1. amorphous Si₂₅.₁Bi₁₂.₄O₅₀N₁₂.₅: ML-r²SCAN (remark: a learned potential made the glass) zero-frequency dielectric constant 10.2
2. amorphous Zr53Nb37Ti10 oxide: ML-r²SCAN (remark: a learned potential made the glass) zero-frequency dielectric constant 23.8
3. amorphous Hf69Al31 oxynitride with 42% N: ML-r²SCAN (remark: a learned potential made the glass) zero-frequency dielectric constant 19.7
4. amorphous Zr₂₀.₉Ba₁₈.₆O₆₀.₅: ML-r²SCAN (remark: a learned potential made the glass) zero-frequency dielectric constant 17.7
5. amorphous Si₁₅.₂B₁₀.₄Ta₅.₉La₃.₁O₆₅.₄: ML-r²SCAN (remark: a learned potential made the glass) zero-frequency dielectric constant 6.80
6. amorphous Ti₁₆.₁Y₈.₉Lu₅.₇Zr₅O₆₄.₂: ML-r²SCAN (remark: a learned potential made the glass) zero-frequency dielectric constant 22.6
7. amorphous Zn₃₀.₆Mg₆Sn₅.₁In₄.₆O₅₃.₇: ML-r²SCAN (remark: a learned potential made the glass) zero-frequency dielectric constant 13.1
8. amorphous Hf50Al32Si18 oxynitride with 39% N: ML-r²SCAN (remark: a learned potential made the glass) zero-frequency dielectric constant 15.5
9. amorphous N72Te28 oxynitride with 64% N: ML-r²SCAN (remark: a learned potential made the glass) zero-frequency dielectric constant 10.9
10. amorphous N85Al15 oxynitride with 40% N: ML-r²SCAN (remark: a learned potential made the glass) zero-frequency dielectric constant 6.27
11. amorphous Te₂₂.₉W₅.₃Mg₅O₆₆.₈: ML-r²SCAN (remark: a learned potential made the glass) zero-frequency dielectric constant 19.8
12. amorphous Si53Zr34Ca13 oxynitride with 50% N: ML-r²SCAN (remark: a learned potential made the glass) zero-frequency dielectric constant 14.3
13. amorphous GeAsPTe (atomic ratio Ge:As:P:Te = 70:9:9:12): ML-r²SCAN (remark: a learned potential made the glass) zero-frequency dielectric constant 25.9
14. amorphous Zr₁₅.₇Hf₁₀.₄La₈.₇O₆₅.₂: ML-r²SCAN (remark: a learned potential made the glass) zero-frequency dielectric constant 22.9
15. amorphous LaGeTeS (atomic ratio La:Ge:Te:S = 40:27:27:6): ML-r²SCAN (remark: a learned potential made the glass) zero-frequency dielectric constant 24.5
16. amorphous Y₂₁.₆Al₁₈.₄O₆₀: ML-r²SCAN (remark: a learned potential made the glass) zero-frequency dielectric constant 14.1
17. amorphous Nb₂₃.₅W₃.₁Ti₁.₇O₇₁.₆: ML-r²SCAN (remark: a learned potential made the glass) zero-frequency dielectric constant 21.8
18. amorphous YTeSe (atomic ratio Y:Te:Se = 13:16:71): ML-r²SCAN (remark: a learned potential made the glass) zero-frequency dielectric constant 16.3
19. amorphous La₃₂.₆Ti₆.₂O₆₁.₂: ML-r²SCAN (remark: a learned potential made the glass) zero-frequency dielectric constant 25.8
20. amorphous BCN (atomic ratio B:C:N = 44:24:32, 2.855 g/cc): ML-r²SCAN (remark: a learned potential made the glass) zero-frequency dielectric constant 9.6
21. amorphous Si₁₅Hf₈.₆Ta₈.₃O₆₈.₁: ML-r²SCAN (remark: a learned potential made the glass) zero-frequency dielectric constant 8.9
22. amorphous Zn₁₇.₈Ge₁₅In₇.₇O₅₉.₄: ML-r²SCAN (remark: a learned potential made the glass) zero-frequency dielectric constant 11.8
23. amorphous Sn36Zn35Ag26Nb3 oxide: ML-r²SCAN (remark: a learned potential made the glass) zero-frequency dielectric constant 15.9
24. amorphous Al₃₇.₁La₆O₄₀.₉N₁₅.₉: ML-r²SCAN (remark: a learned potential made the glass) zero-frequency dielectric constant 11.9